# Neural-network predictions for known or invented materials (not simulated directly)

Within ML-r2SCAN shifted to the HSE06 gap, barium holmium silver telluride (BaHoAgTe₃) (space group P2, no. 3) is found to have an onset of direct absorption at 10 per μm of 2.74 eV.
Within ML-r2SCAN shifted to the HSE06 gap, YbPtBr6 (space group P-1) is found to have an onset of direct absorption at 10 per μm of 1.41 eV.
CuGaSeS (space group Cc) was studied in ML-r2SCAN shifted to the HSE06 gap, where its onset of direct absorption at 10 per μm equals 2.92 eV.
strontium palladium sulfide (SrPdS₂) (space group P2₁2₁2, no. 18) was studied in ML-r2SCAN+rVV10 shifted to the HSE06 gap, where its onset of direct absorption at 10 per μm equals 2.34 eV.
Within ML-r2SCAN shifted to the HSE06 gap, lithium plutonium molybdenum oxide (Li₄PuMo₄O₁₆) (space group I4₁/a, no. 88) is found to have an onset of direct absorption at 10 per μm of 4.93 eV.
FeYSe₂S (space group P1̄, no. 2) was studied in ML-r2SCAN shifted to the HSE06 gap, where its onset of direct absorption at 10 per μm equals 2.02 eV.
Within ML-r2SCAN shifted to the HSE06 gap, Li3Sr2NbN4 (space group Pnnm) is found to have an onset of direct absorption at 10 per μm of 3.88 eV.
Within ML-r2SCAN shifted to the HSE06 gap, BaCuO2 (space group Cmcm) is found to have an onset of direct absorption at 10 per μm of 3.32 eV.